Estimated by a model fitted to DFT

molybdenite (molybdenum(IV) sulfide) (P6_3/mmc, hexagonal), Ba–C defect pair (Ba_Mo–C_i)
functional: estimated HSE06
E_b (positive means attraction) for neutral defects: 2.49 eV

InGaAs2 (P-4m2), Nb migration by the interstitial mechanism, ordered zinc-blende, charge +1
functional: estimated HSE06
migration barrier: 0.96 eV